Machine-learning estimates, not calculations

At the surrogate HSE06 level, the Ag_In substitutional defect immediately neighbouring a single Zr atom replacing In in bixbyite In2O3 shows a binding energy of the complex formed via Ag_In(0) + Zr_In(+1) → Ag_In–Zr_In(+1) of 0.22 eV. At the ML-estimated HSE06 level, a complex of a F atom occupying an O site and an extra, interstitial Cl atom in rhombohedral LaAlO3 shows a binding energy (positive if they attract) (F_O(+1) + Cl_i(+1) → F_O–Cl_i(+2)) of 0.12 eV.